solid solution of oxygen in silver at a temperature of 450 K by ML-r2SCAN => free energy of segregation to grain boundaries -0.40 eV
solid solution of chromium in silver at a temperature of 800 K by ML-r2SCAN => free energy of segregation to grain boundaries -0.03 eV
Be in Al at 750 K by ML-r2SCAN => free energy of segregation to grain boundaries -0.37 eV
solid solution of oxygen in aluminum at a temperature of 650 K by ML-r2SCAN => free energy of segregation to grain boundaries -0.31 eV
Ta in Au at 550 K by ML-r2SCAN => free energy of segregation to grain boundaries -0.16 eV
solid solution of iron in copper at a temperature of 600 K by ML-r2SCAN => free energy of segregation to grain boundaries -0.15 eV
Mg in Ta at 850 K by ML-r2SCAN => free energy of segregation to grain boundaries -0.63 eV
solid solution of hydrogen in rhodium at a temperature of 450 K by ML-r2SCAN => free energy of segregation to grain boundaries -0.40 eV